Approximate values from a learned model for known or invented materials.

ML-r2SCAN gives Ag5Cu2Mg5SnSr (space group Pm) a bulk modulus K of 62 GPa.
ML-r2SCAN gives crystalline W3Zn on amorphous ZrO2 (remark: a learned potential made the glass) an ideal work of separation with unrelaxed surfaces of 2.97 J m-2.